Properties predicted by machine learning for possibly hypothetical materials

[ML-DFT (r2SCAN)] EuPdMg in P-62m: shear modulus = 23.0 GPa
[ML-DFT (r2SCAN)] TiCoSi in P-62m: shear modulus = 113 GPa
[ML-r2SCAN+U] Li2O2 in Cmc21: shear modulus = 39.4 GPa
[ML-DFT (r2SCAN)] Ca3RuO6 in R-3: shear modulus = 42.8 GPa